Estimates, from a fitted model

# ML-estimated highest phonon frequency ω_max [cm⁻¹]; ML-estimated bulk modulus B [GPa]
GdBiRh | 180, 90
SrBH₅ | 2500, 30
CaTiBr₆ | 290, 14
HgLi₄Cl₂O₆ | 920, 35
GdCr₃(LaO₃)₄ | 720, 170
Ba₆Sc₂₃ (space group Fm-3m) | 200, 34
K3H7Ru | 1700, 20
CaMg₄V₂Ge₂O₁₄ | 930, 110
TiCrMoO₇ | 970, 60
Eu₃WO₇ | 790, 130
Ba₃Er₂O₅Br₂ | 560, 64
Re₂Cl₅S₄ | 540, 18
Cd0.15Zn0.85GeP2 | 400, 79
ErSbO₄ | 780, 160
CsTlCl₄ | 310, 10
Pr2GeI2 | 190, 26
Al₂SiO₄ | 1000, 120
Ag₂ZnSnTe₄ | 190, 39
C₃Cu₄I₃O₆Se | 1600, 22
SrTb₂MnO₆ | 680, 150
LuLa₃B₄O₁₂ | 1300, 130
YC₂O₄F₃ | 1700, 43
TmAs2 (space group Pnma) | 230, 80
fluorine (F) | 1100, 4.0